| crystal | symmetry | case | method | result |
|---|---|---|---|---|
| Pd5In3 on Cd2SeTe(001) | - | - | ML-r2SCAN | γ_int 0.73 J m-2 |
| SrCaNI | R3m | (11-20) face | ML-r2SCAN | valence band maximum below the vacuum level 3.72 eV |